Approximate values from a learned model for materials that may not exist.

ML-r2SCAN run on AsAuMg2Sr in I4mm, #107 (remark: probably metallic, and in good metals electrons carry most of the heat) finished: theoretical minimum κL = 0.570 W m⁻¹ K⁻¹
ML-r2SCAN run on Ni2SnGa2 in C2/m finished: g(EF) = 0.337 per eV per atom
ML-r2SCAN+U shifted to the HSE06 gap run on Na2Ni4O9Te in P-31m, #162 finished: birefringence at 589 nm = 0.61
ML-r2SCAN run on CuLa4MgY4Zr4 in Fd-3m, #227 finished: lattice vibrational free energy at 200 K = -17.8 meV per atom
ML-r2SCAN run on In4PtZr in I4/mcm, #140 finished: density of states at the Fermi level = 0.345 per eV per atom
ML-r2SCAN+rVV10 with HSE06 band edges run on Fm-3m PaN(110) on P63mc BeO(10-10) (remark: this method failed a lab check) finished: hole injection barrier = 5.39 eV
ML-r2SCAN+U run on AcO6SbSr2 in P21/c, #14, at T = 300 K finished: anharmonic phonon linewidth as a percentage of phonon frequency (weighted by heat capacity) = 3.72
ML-r2SCAN + spin-orbit coupling run on CdBr2 in R-3m finished: r²SCAN bandgap including SOC = 3.35 eV